* AsLa4Sb2Te in #10: ML-r²SCAN+rVV10 ε_2 at 1 eV excluding the intraband (Drude) term 0.511
* TaCu2Au in P-42m: ML-r2SCAN ε_2 at 1 eV excluding the intraband (Drude) term 38.2